A fitted model's guesses for known or invented materials (not calculations).

We ran ML-r2SCAN+rVV10 on Zr2N2Po [P21/m] and found that its phonon free energy at 200 K is 38.3 meV/atom.
We ran ML-r²SCAN on LaCuW2O8 [P-1] and found that its phonon free energy at 200 K is 51.3 meV/atom.
When hexagonal Zn2Mg4Na6Te9 [P63mc] is calculated with ML-r2SCAN+rVV10, the phonon free energy at 200 K is -10.4 meV/atom.
When orthorhombic NaLiS [Pnma] is calculated with ML-r²SCAN, the phonon free energy at 200 K is 28.4 meV/atom.